# Surrogate-model predictions for real and hypothetical materials

A (01-11)-oriented surface of LiBF4 [No. 152] was studied in ML-DFT (r2SCAN), where its ionization potential equals 9.64 eV.
A (100)-oriented surface of Zr2CdNi2GeO9 [No. 62] was studied in ML-r2SCAN+U+rVV10, where its ionization potential equals 6.08 eV.
A (001)-oriented surface of CaO [No. 63] was studied in ML-DFT (r2SCAN), where its ionization potential equals 4.36 eV.
A (010)-oriented surface of Cu6Bi3Te4As3S8 [No. 31] was studied in ML-r2SCAN+rVV10, where its ionization potential equals 4.93 eV.
A (100)-oriented surface of Rb2Li4BiSb [No. 25] was studied in ML-r2SCAN+rVV10, where its ionization potential equals 2.70 eV.
Within ML-DFT (r2SCAN), a (102)-oriented surface of K8Ag8YSb7Cl40 [No. 2] is found to have an ionization potential of 6.16 eV.
The (20-1) surface of SrGeSeO6 [P-1] was studied in ML-DFT (r2SCAN), where its ionization potential equals 7.11 eV.
Within ML-r2SCAN+U, a (11-1)-oriented surface of AgMnF4 [No. 14] is found to have an ionization potential of 7.10 eV.
A (1-12)-oriented surface of LaYFeAlO6 [No. 2] was studied in ML-DFT (r2SCAN), where its ionization potential equals 5.51 eV.
Within ML-r2SCAN+rVV10, the (100) surface of NaSbP2S6 [P21/c] is found to have an ionization potential of 6.35 eV.
Within ML-DFT (r2SCAN), the (11-20) surface of Ce3CuSiS7 [P63] is found to have an ionization potential of 4.21 eV.
Within ML-r2SCAN+rVV10, a (10-2)-oriented surface of K3USn2Te6 [No. 12] is found to have an ionization potential of 4.11 eV.
Within ML-r2SCAN+rVV10, a (001)-oriented surface of RbNa2AsO4 [No. 121] is found to have an ionization potential of 4.75 eV.
The (10-12) surface of RbAgHfF6 [P-31c] was studied in ML-DFT (r2SCAN), where its ionization potential equals 6.34 eV.
Within ML-DFT (r2SCAN), a (110)-oriented surface of SnHfO3 [No. 87] is found to have an ionization potential of 5.41 eV.
A (0001)-oriented surface of RuS2 [No. 166] was studied in ML-r2SCAN+D4, where its ionization potential equals 5.62 eV.